Machine-learning estimates, not calculations

[estimated r2SCAN+rVV10] TaN(10-10) [P-6m2] covered by tetragonal Nb3Si(100): ideal work of separation = 2.65 J/m²
[estimated r2SCAN+rVV10] orthorhombic Ge2ON2(100) covered by body-centered tetragonal In(110) (remark: this method failed a lab check: work of separation): ideal work of separation = 2.14 J/m²
[estimated r2SCAN+rVV10] Fe2P-structured Pd2Si(0001)–Cr(110) interface (remark: this method has passed no lab check, and failed one on pairs that react): ideal work of separation = 3.33 J/m²
[estimated r2SCAN+rVV10] Fd-3m ScNi2(111) on Pm-3m TmAu(110): ideal work of separation = 3.12 J/m²
[estimated r2SCAN+rVV10] cubic FeCo(110) covered by α2-Ti3Al(0001): ideal work of separation = 4.91 J/m²
[estimated r2SCAN+rVV10] ruthenium diboride-structured RuB2(110)–Os(0001) interface (remark: this method has passed no lab check, and failed one on pairs that react): ideal work of separation = 4.47 J/m²
[estimated r2SCAN+rVV10] tetragonal HfO2(001) covered by orthorhombic Y3TaO7(100): ideal work of separation = 1.43 J/m²
[estimated r2SCAN+rVV10] β-YSF(0001) covered by rhombohedral Ti5Al2C3(0001) (remark: this method failed a lab check: work of separation): ideal work of separation = 1.53 J/m²
[estimated r2SCAN+rVV10] trigonal Ta2C(0001) covered by hexagonal WC(10-11): ideal work of separation = 5.75 J/m²
[estimated r2SCAN+rVV10] rhombohedral As(0001) covered by TaN(11-20) [P-6m2]: ideal work of separation = 1.99 J/m²
[estimated r2SCAN+rVV10] orthorhombic FeAl6(001) covered by cubic RuAl(111): ideal work of separation = 5.45 J/m²
[estimated r2SCAN+rVV10] P63/mmc Pt2Si3(10-10) on Cmc21 SrBi2Ta2O9(100) (remark: this method failed a lab check: work of separation): ideal work of separation = 1.59 J/m²